Values estimated by a neural network

Zn5Ir4In (P-3m1) | ML-r²SCAN | density of states at the Fermi level 0.31 per eV per atom
Ir3ZrY2 (P6_3/mmc) | ML-r²SCAN | density of states at the Fermi level 0.51 per eV per atom